ML-HSE06 predicts that a vacancy on the sulfur sublattice in barium strontium calcium sulfide (BaSr2CaS4) [P2/m] (remark: further charges may be stable) has a (+1/0) thermodynamic transition level above the valence band edge of 3.0 eV.
ML-r2SCAN gives a (102) slab of La-Be-Sc compound LaBeSc2 [P4/nmm] a vacuum work function of 3.2 eV.
ML-r²SCAN+rVV10 predicts that Ca4BiCl3 [P2/c] has a predicted bandgap of 0.0 eV.
ML-r2SCAN gives a (101) slab of indium gallium aluminum arsenide (In3GaAl4As8) [Cc] an E_surf of 0.7 J m-2.
ML-r2SCAN gives a Ni2In3/InP(001) stack an interfacial energy per unit area (γ_int) of 0.8 J m-2.
ML-r2SCAN predicts that the Rb-In-Pb compound Rb5InPb8 [R-3m] has a me* of 0.4 m_e.
ML-RPBE gives the SrAl3Ni3PdRh2(101) surface [C2] an E_ads(N) from RPBE of -0.3 eV.
ML-r2SCAN gives cadmium zinc sulfide (CdZn2S3) [Cc] a high-frequency dielectric constant ε∞ (r2SCAN) of 5.5.